Machine-learning estimates, not calculations

With ML-r2SCAN+rVV10, we obtain for a β′-TaRu (101)/fcc palladium (100) junction a work of interfacial separation of 4.95 J m⁻². Calculations on a C15 YNi2 (110)/rhombohedral RbLuSe2 (0001) junction with ML-r2SCAN+rVV10 (remark: this method failed a lab check: work of separation) yield a work of interfacial separation of 0.34 J m⁻². With ML-r2SCAN+rVV10, we obtain for a WC-type zirconium monotelluride (10-11)/trigonal Ge2As2Te5 (0001) junction (remark: this method failed a lab check: work of separation) a work of interfacial separation of 1.62 J m⁻². Calculations on a film of silver (111) on scheelite-type calcium molybdate (001) with ML-r2SCAN+rVV10 (remark: this method failed a lab check: a work of adhesion's change between two substrates) yield a work of separation (WoS) of 0.5 J m⁻². Calculations on R-3c Ti2O3(11-20) on Immm Na2PtO2(011) with ML-r2SCAN+rVV10 (remark: this method failed a lab check: work of separation) yield a work of interfacial separation of 0.54 J m⁻². Calculations on a zinc-blende aluminum antimonide (110)/P-AuBr (001) junction with ML-r2SCAN+rVV10 yield a work of interfacial separation of 0.37 J m⁻². With ML-r2SCAN+rVV10, we obtain for a film of strontium (111) on anti-CdI2-type diniobium carbide (01−12) (remark: this method has passed no lab check, and failed one on pairs that react) a work of separation (WoS) of 1.79 J m⁻². With ML-r2SCAN+rVV10, we obtain for a bcc niobium (110)/tetragonal bismuth oxytelluride (101) junction (remark: this method failed a lab check: work of separation) a work of interfacial separation of 3.25 J m⁻². Calculations on Fddd TiSi2(010) on R-3m LiCoO2(0001) with ML-r2SCAN+rVV10 (remark: this method failed a lab check: work of separation) yield a work of interfacial separation of 0.69 J m⁻². Calculations on a hexagonal nickel arsenide (10-11)/L12 trinickel silicide (110) junction with ML-r2SCAN+rVV10 yield a work of interfacial separation of 3.69 J m⁻². With ML-r2SCAN+rVV10, we obtain for a film of thallium (0001) on titanium dioxide (001) (brookite type) (remark: this method failed a lab check: a work of adhesion's change between two substrates) a work of separation (WoS) of 0.5 J m⁻². With ML-r2SCAN+rVV10, we obtain for a tetragonal iron platinum (101)/zircon-type terbium arsenate (100) junction (remark: this method failed a lab check: work of separation) a work of interfacial separation of 1.02 J m⁻². With ML-r2SCAN+rVV10, we obtain for an orthorhombic IrGe (011)/cubic BaNbO3 (100) junction a work of interfacial separation of 1.67 J m⁻². With ML-r2SCAN+rVV10, we obtain for Cmcm CrB(010) on I4/mcm Co2B(110) a work of interfacial separation of 5.55 J m⁻². Calculations on Pm-3m LaCd(110) on P-3m1 Ho2O2Se(0001) with ML-r2SCAN+rVV10 (remark: this method failed a lab check: work of separation) yield a work of interfacial separation of 1.47 J m⁻². With ML-r2SCAN+rVV10, we obtain for a β-W (111)/rhombohedral RbTbSe2 (0001) junction (remark: this method failed a lab check: work of separation) a work of interfacial separation of 0.59 J m⁻². Calculations on an anti-ThCr2Si2-type Gd2BiO2 (101)/CrB-type nickel monoboride (111) junction with ML-r2SCAN+rVV10 yield a work of interfacial separation of 1.56 J m⁻². With ML-r2SCAN+rVV10, we obtain for Fm-3m ScSe(100) on Pm-3m ErMg(111) a work of interfacial separation of 1.49 J m⁻². Calculations on a C49 zirconium disilicide (010)/monoclinic Nb2Se3 (10-1) junction with ML-r2SCAN+rVV10 yield a work of interfacial separation of 1.88 J m⁻². With ML-r2SCAN+rVV10, we obtain for a tetragonal ditungsten boride (001)/orthorhombic barium titanate (100) junction (remark: this method failed a lab check: work of separation) a work of interfacial separation of 4 J m⁻². With ML-r2SCAN+rVV10, we obtain for an orthorhombic scandium monogermanide (001)/cubic scandium trialuminide (100) junction a work of interfacial separation of 1.94 J m⁻². With ML-r2SCAN+rVV10, we obtain for a cubic niobium carbide (100)/tetragonal silver indium selenide (101) junction (remark: this method failed a lab check: work of separation) a work of interfacial separation of 0.98 J m⁻². With ML-r2SCAN+rVV10, we obtain for P6322 Ni3N(10-11) on P212121 BaGeO3(001) (remark: this method failed a lab check: work of separation) a work of interfacial separation of 1.36 J m⁻². With ML-r2SCAN+rVV10, we obtain for a tetragonal molybdenum dioxide (001)/tetragonal zirconia (001) junction (remark: this method failed a lab check: work of separation) a work of interfacial separation of 2.34 J m⁻².